Output of a DFT surrogate for materials that may not exist (not simulated directly).

Within ML-r²SCAN+rVV10, P63/mmc Ta2AlC(0001) on P63/mmc WSe2(0001) is found to have a potential step due to the interface dipole of 0.72 eV. Pm-3m LaSn3(100) on P4/mbm KAlF4(102), fit 3 was studied in ML-r²SCAN+rVV10, where its potential step due to the interface dipole equals 0.75 eV. Within ML-r²SCAN+rVV10, Fm-3m Ir2P(100) on Fd-3m Ge(100) is found to have a potential step due to the interface dipole of 0.73 eV. hexagonal MgMoN$_{2}$(0001) on rhombohedral YOF(0001) was studied in ML-r²SCAN+rVV10, where its potential step due to the interface dipole equals 1.30 eV.